Predictions of a model fitted to DFT for known or invented materials (not simulated directly).

With ML-r2SCAN+rVV10 with HSE06 band edges, we obtain for single-layer ZrS3 on a NbSe2 electrode (remark: this method failed a lab check) an n-type barrier height of 1.06 eV. Calculations on melt-quenched amorphous Hf–Al–O–N (36.9 at.% Hf, 3.2 at.% Al, 22.8 at.% O and 37.2 at.% N) with ML-r2SCAN+rVV10 (remark: a learned potential made the glass) yield a dens. of 9.82 g/cm³. With ML-r2SCAN+rVV10, we obtain for cubic VY3Se2 in F-43m a ħω_p of 1.43 eV. Calculations on a neutral O vacancy in hexagonal YK3Si2O7 in P63/mcm (O-rich) with ML-DFT (r2SCAN) yield a defect formation enthalpy ΔHf of 6.21 eV. With ML-hybrid DFT (HSE06), we obtain for amorphous Sb61Al39 oxynitride with 40% N (remark: a learned potential made the glass) an estimated bandgap with tail states of 2.76 eV. With ML-r2SCAN+U, we obtain for rhombohedral Fe3Cr3Na4Rb2O14 in R-3m a conduction-band effective mass of 6.8 m0. Calculations on amorphous La71Si20Na9 oxide with ML-r2SCAN+rVV10 (remark: a learned potential made the glass) yield a modulus of elasticity of 75 GPa. Calculations on AcGd5Si2Rh5 in Imma with ML-DFT (r2SCAN) yield an estimated VBM–CBM gap of 0.00 eV.